tantalum monoboride/aluminum arsenide (001) metal-semiconductor junction by ML-DFT (r2SCAN) → interfacial energy 2.23 J m-2
Pt3Si/SiGe(100) metal-semiconductor junction by ML-DFT (r2SCAN) → interfacial energy -0.23 J m-2
Ni3Sn4/cadmium selenide (0001) metal-semiconductor junction by ML-DFT (r2SCAN) → interfacial energy 0.66 J m-2
La3Sn7/beryllium telluride (110) metal-semiconductor junction by ML-DFT (r2SCAN) → interfacial energy -0.33 J m-2
PdCu/zinc telluride (001) metal-semiconductor junction by ML-DFT (r2SCAN) → interfacial energy 0.51 J m-2
Hf2Au on ZnO(000-1) by ML-DFT (r2SCAN) → interfacial energy -4.44 J m-2
Pt7Cu on Si(001) by ML-DFT (r2SCAN) → interfacial energy -3.19 J m-2
TiNi2Ga/SiGe(100) metal-semiconductor junction by ML-DFT (r2SCAN) → interfacial energy 0.56 J m-2
niobium monoboride/4H-SiC(0001) metal-semiconductor junction by ML-DFT (r2SCAN) → interfacial energy 2.79 J m-2
lead/diamond(111) metal-semiconductor junction by ML-DFT (r2SCAN) → interfacial energy 3.87 J m-2
Nb3Pb/gallium nitride (10-10) metal-semiconductor junction by ML-DFT (r2SCAN) → interfacial energy 0.99 J m-2
VRh3/Cd2SeTe(110) metal-semiconductor junction by ML-DFT (r2SCAN) → interfacial energy 1.04 J m-2
LaIr2 on diamond(111) by ML-DFT (r2SCAN) → interfacial energy 3.74 J m-2
Pt2Si on AlP(001) by ML-DFT (r2SCAN) → interfacial energy 0.71 J m-2
zirconium monosilicide/SiGe(110) metal-semiconductor junction by ML-DFT (r2SCAN) → interfacial energy 1.31 J m-2
HfOs/zinc sulfide (001) metal-semiconductor junction by ML-DFT (r2SCAN) → interfacial energy 0.68 J m-2
Pd2B/boron arsenide (001) metal-semiconductor junction by ML-DFT (r2SCAN) → interfacial energy 0.73 J m-2
Zr6FeAl2/InGaP2(110) metal-semiconductor junction by ML-DFT (r2SCAN) → interfacial energy -0.85 J m-2
Lu5Si3/silicon(111) metal-semiconductor junction, with In segregation by ML-DFT (r2SCAN) → interfacial energy 0.74 J m-2
Sr on GaSb(001) by ML-DFT (r2SCAN) → interfacial energy -3.02 J m-2
ScRu/indium phosphide (100) metal-semiconductor junction by ML-DFT (r2SCAN) → interfacial energy -0.88 J m-2
rhodium silicide/β-Ga2O3(-201) metal-semiconductor junction by ML-DFT (r2SCAN) → interfacial energy 0.63 J m-2
Tm on ZnO(0001) by ML-DFT (r2SCAN) → interfacial energy -7.10 J m-2
Mn3GaC/silicon(100) metal-semiconductor junction by ML-DFT (r2SCAN) → interfacial energy 2.23 J m-2
Ti3Au/germanium(110) metal-semiconductor junction by ML-DFT (r2SCAN) → interfacial energy 0.01 J m-2
Fe5Si3/gallium nitride (0001) metal-semiconductor junction by ML-DFT (r2SCAN) → interfacial energy 2.44 J m-2
zirconium disilicide/gallium nitride (0001) metal-semiconductor junction by ML-DFT (r2SCAN) → interfacial energy 0.62 J m-2
Mg3La/AlGaAs2(110) metal-semiconductor junction by ML-DFT (r2SCAN) → interfacial energy -0.84 J m-2
Ga on CdTe(110) by ML-DFT (r2SCAN) → interfacial energy 0.56 J m-2
Fe3Pt on Si(110) by ML-DFT (r2SCAN) → interfacial energy 1.07 J m-2
Ag3Sn/aluminum nitride (000-1) metal-semiconductor junction by ML-DFT (r2SCAN) → interfacial energy 1.82 J m-2
VPt2/AlGaN2(10-10) metal-semiconductor junction by ML-DFT (r2SCAN) → interfacial energy 1.94 J m-2